Machine-learning estimates, not calculations

compound & symmetry & case & functional & result \\
\hline
monoclinic HfO2 & P21/c & interstitial Be next to interstitial Li & ML-estimated HSE & binding energy (positive if they attract) (Be_i(0) + Li_i(-1) → Be_i–Li_i(-1)) 0.79 eV \\
4H-silicon carbide & - & Mg–Pd defect pair (MgSi–PdC) & ML-HSE & binding energy (positive if they attract) (Mg_Si(+1) + Pd_C(+2) → Mg_Si–Pd_C(+3)) 2.91 eV \\